Estimated by a model fitted to DFT

Pm-3m TmTl(100) on Fd-3m Si(100) by ML-estimated r2SCAN+rVV10 (remark: this method failed a lab check: work of separation) => work of separation (WoS) 3.6 J/m²
NiAl(110) on a NbC(110) substrate by ML-estimated r2SCAN+rVV10 (remark: this method has passed no lab check, and failed one on pairs that react) => interfacial cleavage energy 3.3 J/m²
ScSb(100) [Fm-3m]/Ti3AlN(111) [Pm-3m] stack by ML-estimated r2SCAN+rVV10 => work of separation (WoS) 2.3 J/m²
Cu(001) on an IrSi(011) substrate by ML-estimated r2SCAN+rVV10 (remark: this method has passed no lab check, and failed one on pairs that react) => interfacial cleavage energy 3.1 J/m²
TiB(001) [Pnma]/BaSnO3(110) [Pm-3m] stack by ML-estimated r2SCAN+rVV10 (remark: this method failed a lab check: work of separation) => work of separation (WoS) 3.7 J/m²
NiAl(110) [Pm-3m]/WS2(0001) [P63/mmc] stack by ML-estimated r2SCAN+rVV10 (remark: this method failed a lab check: work of separation) => work of separation (WoS) 0.4 J/m²
Cu(001) on a PbF2(111) substrate by ML-estimated r2SCAN+rVV10 (remark: this method failed a lab check: a work of adhesion's change between two substrates) => interfacial cleavage energy 0.7 J/m²
P63/mcm Zr5Si3(10-10) on Pm-3m Ti3AlN(110) by ML-estimated r2SCAN+rVV10 => work of separation (WoS) 4.2 J/m²
PdTe(10-10) [P63/mmc]/Pt2Te3(0001) [R-3m] stack by ML-estimated r2SCAN+rVV10 => work of separation (WoS) 0.4 J/m²
Pt2Si3(10-10) [P63/mmc]/YbIn(100) [Pm-3m] stack by ML-estimated r2SCAN+rVV10 => work of separation (WoS) 2.5 J/m²
ZnSiN2(100) [Pna21]/CaMoO4(101) [I41/a] stack by ML-estimated r2SCAN+rVV10 => work of separation (WoS) 1.2 J/m²
Hf(0001) [P63/mmc]/AuSn4(110) [Ccce] stack by ML-estimated r2SCAN+rVV10 => work of separation (WoS) 2.9 J/m²